* Zr2Mn3Zn (P-3m1), (02-21)-oriented surface: ML-r2SCAN work function 3.59 eV
* a-Fe68B23Te9: ML-r2SCAN (remark: a learned potential made the glass) formation energy 0.06 eV/atom
* CdSnAsP (I2_12_12_1), interstitial hydrogen: ML-r²SCAN+rVV10 with HSE06 band edges (remark: further charges may be stable) transition level above valence band (+1/0) 0.71 eV
* P3121 BaZnO2(10-10) on Fd-3m Si(100): ML-r²SCAN+rVV10 with HSE06 band edges valence offset (film less substrate) -2.45 eV
* Ba4Sb2O(001) (I4/mmm)/Ga2AsP(100) (P-4m2) [zincblende (110)]: ML-r²SCAN+rVV10 with HSE06 band edges valence offset (film less substrate) 0.50 eV
* film of TiSb2 on GaAs(100): ML-r2SCAN interface energy 0.86 J/m²
* Cs3Ba2PaTe6 (P21): ML-r²SCAN+rVV10 hole mass 2.59 m_e
* Ca4SiTe2 (I-42d): ML-r2SCAN formation energy -1.26 eV per atom